Output of a DFT surrogate (not simulated directly):

Q: What does ML-DFT-r2SCAN give for trigonal intermetallic Ba₂IrIn₆ in P3̄m1?
A: The shear modulus is 20.9 GPa.

Q: What does ML-DFT-r2SCAN give for tetragonal RbMgBe₇AlS₁₀ in I4̄2d?
A: The shear modulus is 45.3 GPa.